All values below are estimates from a machine-learned model of what the named method would give, not calculations or measurements. Some random noise has been added.

Surrogate r2SCAN puts the relaxed separation energy per unit area for the interface between Cd(0001) and Al-ended AlB2(0001) (aluminium diboride structure) containing F at 1/4 monolayer coverage (remark: not checked against measurements) at 0.7 J/m2.
Q: What is the surrogate r2SCAN+rVV10 separation energy per unit area (after relaxation, impurity kept on the side that minimizes the energy) for Re(0001) in contact with tugarinovite-type MoO2(-101) across an interface containing 2.5 atoms of F per square nanometre (remark: this method has passed no lab check, and failed one on pairs that react)? A: 2.2 J/m2.
The surrogate r2SCAN value of the relaxed work of separation (impurity left on the energetically preferred surface) for a film of Bi(0001) on MnP-type NiSi(011) with an amount of Cl equivalent to 1.29 ML at the interface (remark: not checked against measurements) is 0.0 J/m2.
What does surrogate r2SCAN give for the work of separation of the Sn(100)/Mo2B(101) (CuAl2 structure) interface after the addition of O at a dose of 2.5e14 cm^-2 (remark: not checked against measurements)? about 1.9 J/m².
Surrogate r2SCAN impurity-modified work of separation for an overlayer of Sn(100) on rock salt-type TaC(001) with P impurities at 1.0e15 cm⁻² at the buried interface (remark: not checked against measurements): 0.4 J/m2.
Surrogate r2SCAN+rVV10 | NiAl(110) on rutile-type MgF2(110) with S impurities at 1.1e15 cm⁻² between them (remark: this method failed a lab check: a work of adhesion's change between two substrates) | work of separation (relaxed, with the impurity staying on whichever surface gives the lower energy) | 0.4 J/m²
The entry for the Pt(001)/ZrO2(001) (tetragonal zirconia structure) interface with Mg at 1 monolayer coverage (remark: this method failed a lab check: a work of adhesion's change between two substrates) records the surrogate r2SCAN+rVV10 relaxed work of adhesion as 1.8 J/m².
Evaluating the work of separation (relaxed separated slabs minus the joined interface, per unit area, with the impurity on its preferred side) for the Mo(110)/BaO-ended BaTiO3(001) (cubic perovskite structure) boundary decorated with 12.6 atoms/nm² of S (remark: this method failed a lab check: a work of adhesion's change between two substrates) with surrogate r2SCAN+rVV10 gives 0.59 J/m².
The separation energy per unit area (after relaxation, impurity kept on the side that minimizes the energy) that surrogate r2SCAN+rVV10 assigns to an overlayer of Na(110) on fluorite-type SrF2(111) with 9.7 atoms/nm² of P at the buried interface (remark: this method failed a lab check: a work of adhesion's change between two substrates) is 0.47 J/m2.
We consider the Au(111)/TaSi2(11-21) (C40 structure) stack with N impurities at 6.1e14 cm⁻² between the layers (remark: this method has passed no lab check, and failed one on pairs that react), for which the surrogate r2SCAN+rVV10 work of separation (relaxed, with the impurity staying on whichever surface gives the lower energy) is about 1.9 J/m².
Modelling Ga(010) on Sr-ended cubic perovskite-type SrVO3(001) with F at a coverage of 0.38 ML trapped beneath the film (remark: this method has passed no lab check, and failed one on pairs that react) with surrogate r2SCAN+rVV10, one finds that the relaxed film-substrate work of separation is 0.9 J/m2.
Method: surrogate r2SCAN+rVV10; property: impurity-modified work of separation; structure: polar orthorhombic hafnia-type ZrO2(110) covered first with Ti impurities at 1.2e15 cm⁻² and then with Pd(111) (remark: this method failed a lab check: a work of adhesion's change between two substrates); value: about 2.32 J/m2.
The entry for Sn(100) on TiSi(001) (FeB structure) with O at 4.2 atoms per nm² between them (remark: this method has passed no lab check, and failed one on pairs that react) records the surrogate r2SCAN+rVV10 work of separation after relaxation as 0.88 J/m².
If surrogate r2SCAN is used for In(101)/HfSi(111) (FeB structure) with 3.1 atoms/nm² of H between film and substrate (remark: not checked against measurements), the resulting impurity-modified work of separation is 1.0 J/m².
